Surrogate-model predictions

Q: What does surrogate HSE06 give for the H-W pair (H_i–W_Hf) in o-HfO2 (#29) (remark: shallow levels aren't counted)?
A: The transition level above valence band (+1/0) is 3.82 eV.

Q: What does estimated HSE06 give for F on O's site next to Se on O's site in monoclinic ZrO2 (P21/c) (remark: shallow levels aren't counted)?
A: The transition level above valence band (+3/+1) is 1.51 eV.

Task: estimate the estimated r²SCAN result for diffusion of the Y_Ge-Vac_Ge complex in Ge (#227) (diamond-cubic, q=-2).
Answer: migration barrier 1.84 eV

Task: estimate the ML-estimated r²SCAN result for diffusion of the As_C-Vac_C complex in SiC (#186) (4H, q=-2).
Answer: migration barrier 3.53 eV

Q: What does surrogate r²SCAN give for Al_i migration in Si (#227) (diamond-cubic, q=-1)?
A: The migration barrier is 0.86 eV.

Task: estimate the ML-predicted HSE06 result for the vacancy-Be pair (Vac_O–Be_Al) in α-Al2O3 (#167).
Answer: binding energy (positive if they attract) (Fermi level at the conduction band's bottom) -0.3 eV

Q: What does ML-HSE06 give for the vacancy-W pair (Vac_O–W_Ga) in beta-Ga2O3?
A: The binding energy (positive if they attract) (W_Ga(0) + v_O(0) → W_Ga–v_O(0)) is 0.46 eV.

Task: estimate the ML-HSE06 result for Ca on Al's site next to Mn on Al's site in wurtzite AlN (P63mc) (remark: shallow levels aren't counted).
Answer: transition level above valence band (+1/0) 1.17 eV

Q: What does estimated HSE06 give for the Zn-B pair (Zn_Ge–B_Ge) in argutite (GeO2)?
A: The binding energy (positive if they attract) (B_Ge(-1) + Zn_Ge(-2) → B_Ge–Zn_Ge(-3)) is -0.47 eV.

Task: estimate the estimated HSE06 result for Ta on Sn's site next to interstitial Li in rutile SnO2 (P42/mnm).
Answer: binding energy (positive if they attract) (Ta_Sn(+1) + Li_i(+1) → Ta_Sn–Li_i(+2)) -0.31 eV

Task: estimate the ML-predicted HSE06 result for the N-Be pair (N_i–Be_Ga) in α-GaN.
Answer: binding energy (positive if they attract) (Be_Ga(0) + N_i(+2) → Be_Ga–N_i(+2)) 2.75 eV

Q: What does ML-predicted HSE06 give for interstitial H next to interstitial Ni in BN (F-43m)?
A: The binding energy (positive if they attract) (H_i(0) + Ni_i(0) → H_i–Ni_i(0)) is 1.52 eV.

Q: What does ML-HSE06 give for the Cr-vacancy pair (Cr_i–Vac_O) in sinoite (Si2N2O)?
A: The binding energy (positive if they attract) (v_O(-1) + Cr_i(0) → v_O–Cr_i(-1)) is 2.54 eV.